These calculated values have been blurred a little, so none is exact

We ran approximate HSE06 on one Mg atom in place of a host Hf atom and La on the Zr sublattice side by side in HfZrO4 (space group Pc) (an ordered alloy) (remark: the host may rearrange around La_Zr–Mg_Hf(-1)) and found that its transition level above valence band (-1/-3) is 1.56 eV. When an interstitial C atom next to a single Ge atom replacing C in diamond is calculated with approximate HSE06 (remark: Ge_C–C_i(-2) may not be converged), the -1/-2 level, VBM-referenced is 5.54 eV. We ran approximate HSE06 on Mo on In's site in bixbyite In2O3 and found that its +3/+2 charge-state transition energy above the VBM is 1.86 eV. We ran approximate HSE06 on N on the O sublattice next to Ge on the Zr sublattice in m-ZrO2 and found that its thermodynamic charge transition level (+4/+3) from the valence band is 0.95 eV.